Learned estimates of DFT results for materials that may not exist (not first-principles results):

We ran ML-r²SCAN with HSE06's shift on amorphous La25In66Se9 (remark: a learned potential made the glass; this method failed a lab check) and found that its estimated Tauc gap is 1.60 eV.
When Ho on the Ca site in SrCa3Ge2 in Pmc21, orthorhombic (in the growth that favours it most) is calculated with ML-r²SCAN with HSE06 band edges (remark: further charges may be stable), the formation energy with Fermi level in mid gap is 0.02 eV.
We ran ML-r²SCAN+rVV10 on La5Gd2YSi2Sb4 in P4/mbm, tetragonal and found that its estimated band gap is 0.00 eV.
When the PdSe2 monolayer/Ta2Se interface is calculated with ML-r²SCAN+rVV10 with HSE06 band edges (remark: this method failed a lab check), the electron barrier is 0.60 eV.